Neural-network predictions (not calculations).

At the ML model of a dielectric-dependent hybrid+SOC level, a NaSbO₃/LaAl₀.₅Sc₀.₅O₃ heterostructure on a (001) NdGaO₃ substrate (remark: this method failed a lab check) shows a hole barrier from the first layer into the second of -0.9 eV.
At the ML model of a dielectric-dependent hybrid+SOC level, a Sr₀.₅Pb₀.₅TiO₃/LaScO₃ heterostructure on a (001) CaZr₀.₇₅Ti₀.₂₅O₃ substrate (remark: this method failed a lab check) shows a hole barrier from the first layer into the second of 1.0 eV.
At the ML model of a dielectric-dependent hybrid+SOC level, a β-Al₀.₇₅Ga₁.₂₅O₃/β-Al₀.₂₅In₀.₂₅Ga₁.₅O₃ heterostructure on a (010) β-AlGaO₃ substrate (remark: this method failed a lab check) shows a hole barrier from the first layer into the second of 0.0 eV.
According to an ML model of a dielectric-dependent hybrid+SOC, BaZr0.75Hf0.25O3/Sr0.5Pb0.5HfO3 on K0.5Ag0.5TaO3(001) (remark: this method failed a lab check) has a hole barrier from the first layer into the second of -1.2 eV.
At the ML model of a dielectric-dependent hybrid+SOC level, a NaTa₀.₂₅Sb₀.₇₅O₃/KTaO₃ heterostructure on a (001) SrTiO₃ substrate (remark: this method failed a lab check) shows a hole barrier from the first layer into the second of -0.4 eV.
At the ML model of a dielectric-dependent hybrid+SOC level, a LaAl₀.₂₅Sc₀.₇₅O₃/SrHf₀.₂₅Ti₀.₇₅O₃ heterostructure on a (001) KTaO₃ substrate (remark: this method failed a lab check) shows a hole barrier from the first layer into the second of -0.1 eV.
At the ML model of a dielectric-dependent hybrid+SOC level, a K₀.₅Na₀.₅Ta₀.₂₅Nb₀.₇₅O₃/PbHfO₃ heterostructure on a (001) BaZrO₃ substrate (remark: this method failed a lab check) shows a hole barrier from the first layer into the second of -0.3 eV.
According to an ML model of a dielectric-dependent hybrid+SOC, a Ba₀.₅Sr₀.₅ZrO₃/KTaO₃ heterostructure on a (001) KTaO₃ substrate (remark: this method failed a lab check) has a hole barrier from the first layer into the second of -0.1 eV.
At the ML model of a dielectric-dependent hybrid+SOC level, a β-Al₀.₂₅Ga₁.₇₅O₃/β-Al₁.₂₅In₀.₂₅Ga₀.₅O₃ heterostructure on a (001) β-Al₀.₇₅Ga₁.₂₅O₃ substrate (remark: this method failed a lab check) shows a hole barrier from the first layer into the second of 0.2 eV.
According to an ML model of a dielectric-dependent hybrid+SOC, a KTa₀.₂₅Nb₀.₇₅O₃/SrHfO₃ heterostructure on a (001) KNbO₃ substrate (remark: this method failed a lab check) has a hole barrier from the first layer into the second of 0.4 eV.
According to an ML model of a dielectric-dependent hybrid+SOC, NaTa0.5Nb0.5O3/KTa0.75Nb0.25O3 on PbHfO3(001) (remark: this method failed a lab check) has a hole barrier from the first layer into the second of 0.1 eV.
At the ML model of a dielectric-dependent hybrid+SOC level, a β-In₀.₂₅Ga₁.₇₅O₃/β-Al₁.₅Ga₀.₅O₃ heterostructure on a (001) β-AlGaO₃ substrate (remark: this method failed a lab check) shows a hole barrier from the first layer into the second of 0.4 eV.
According to an ML model of a dielectric-dependent hybrid+SOC, a β-Ga₂O₃/β-AlGaO₃ heterostructure on a (010) β-AlIn₀.₅Ga₀.₅O₃ substrate (remark: this method failed a lab check) has a hole barrier from the first layer into the second of 0.0 eV.
According to an ML model of a dielectric-dependent hybrid+SOC, LaAl0.75Sc0.25O3/Ba0.5Sr0.5GeO3 on LaGa0.25Sc0.75O3(001) (remark: this method failed a lab check) has a hole barrier from the first layer into the second of -0.2 eV.
At the ML model of a dielectric-dependent hybrid+SOC level, a Sr₀.₅Ca₀.₅Hf₀.₅Sn₀.₅O₃/PbTiO₃ heterostructure on a (001) SrZrO₃ substrate (remark: this method failed a lab check) shows a hole barrier from the first layer into the second of -1.7 eV.
At the ML model of a dielectric-dependent hybrid+SOC level, a β-Al₁.₅In₀.₅O₃/β-Al₀.₇₅In₀.₅Ga₀.₇₅O₃ heterostructure on a (010) β-AlIn₀.₅Ga₀.₅O₃ substrate (remark: this method failed a lab check) shows a hole barrier from the first layer into the second of -0.3 eV.
At the ML model of a dielectric-dependent hybrid+SOC level, a SrTiO₃/Sr₀.₅Pb₀.₅TiO₃ heterostructure on a (001) BaSn₀.₅Ti₀.₅O₃ substrate (remark: this method failed a lab check) shows a hole barrier from the first layer into the second of -0.6 eV.
At the ML model of a dielectric-dependent hybrid+SOC level, an YAl₀.₂₅In₀.₇₅O₃/PbZrO₃ heterostructure on a (001) KTaO₃ substrate (remark: this method failed a lab check) shows a hole barrier from the first layer into the second of -0.7 eV.
According to an ML model of a dielectric-dependent hybrid+SOC, β-Al0.75In0.25GaO3/β-Al1.25In0.25Ga0.5O3 on β-AlGaO3(010) (remark: this method failed a lab check) has a hole barrier from the first layer into the second of 0.2 eV.
At the ML model of a dielectric-dependent hybrid+SOC level, a LaGa₀.₇₅Sc₀.₂₅O₃/SrZrO₃ heterostructure on a (001) SrTiO₃ substrate (remark: this method failed a lab check) shows a hole barrier from the first layer into the second of 0.4 eV.
According to an ML model of a dielectric-dependent hybrid+SOC, a PbTiO₃/BeSnO₃ heterostructure on a (001) BaSnO₃ substrate (remark: this method failed a lab check) has a hole barrier from the first layer into the second of 1.3 eV.
At the ML model of a dielectric-dependent hybrid+SOC level, a BaTiO₃/Ba₀.₅Sr₀.₅HfO₃ heterostructure on a (001) LaGaO₃ substrate (remark: this method failed a lab check) shows a hole barrier from the first layer into the second of 0.7 eV.
According to an ML model of a dielectric-dependent hybrid+SOC, a SrZr₀.₅Ti₀.₅O₃/AgTa₀.₅Nb₀.₅O₃ heterostructure on a (001) KTaO₃ substrate (remark: this method failed a lab check) has a hole barrier from the first layer into the second of -0.9 eV.
At the ML model of a dielectric-dependent hybrid+SOC level, a β-AlGaO₃/β-In₀.₂₅Ga₁.₇₅O₃ heterostructure on a (001) β-AlGaO₃ substrate (remark: this method failed a lab check) shows a hole barrier from the first layer into the second of -0.2 eV.
According to an ML model of a dielectric-dependent hybrid+SOC, a LaGaO₃/NaTaO₃ heterostructure on a (001) LaAlO₃ substrate (remark: this method failed a lab check) has a hole barrier from the first layer into the second of 0.3 eV.
According to an ML model of a dielectric-dependent hybrid+SOC, a β-Al₀.₇₅In₀.₂₅GaO₃/β-AlGaO₃ heterostructure on a (2̄01) β-Al₀.₂₅In₀.₂₅Ga₁.₅O₃ substrate (remark: this method failed a lab check) has a hole barrier from the first layer into the second of 0.2 eV.
At the ML model of a dielectric-dependent hybrid+SOC level, a SrGeO₃/PbTiO₃ heterostructure on a (001) BiLuO₃ substrate (remark: this method failed a lab check) shows a hole barrier from the first layer into the second of -0.7 eV.
According to an ML model of a dielectric-dependent hybrid+SOC, a La₀.₅Bi₀.₅ScO₃/SrSnO₃ heterostructure on a (001) KNbO₃ substrate (remark: this method failed a lab check) has a hole barrier from the first layer into the second of 1.6 eV.
According to an ML model of a dielectric-dependent hybrid+SOC, a CaHfO₃/NaSbO₃ heterostructure on a (001) CaTiO₃ substrate (remark: this method failed a lab check) has a hole barrier from the first layer into the second of 0.8 eV.
According to an ML model of a dielectric-dependent hybrid+SOC, a β-In₀.₅Ga₁.₅O₃/β-AlGaO₃ heterostructure on a (010) β-AlIn₀.₂₅Ga₀.₇₅O₃ substrate (remark: this method failed a lab check) has a hole barrier from the first layer into the second of 0.1 eV.
According to an ML model of a dielectric-dependent hybrid+SOC, SrHfO3/AgTaO3 on Ba0.5Pb0.5TiO3(001) (remark: this method failed a lab check) has a hole barrier from the first layer into the second of -1.0 eV.
According to an ML model of a dielectric-dependent hybrid+SOC, a β-Al₀.₂₅In₀.₂₅Ga₁.₅O₃/β-Al₁.₂₅Ga₀.₇₅O₃ heterostructure on a (010) β-Ga₂O₃ substrate (remark: this method failed a lab check) has a hole barrier from the first layer into the second of 0.1 eV.